RuCrCo2 intermetallic [I4/mmm, No. 139], (1 0 1) surface plane by ML-r²SCAN -> work function Φ 4.25 eV
Ti7V9N18 [R-3m], (11-20) surface by ML-r²SCAN -> work function Φ 3.96 eV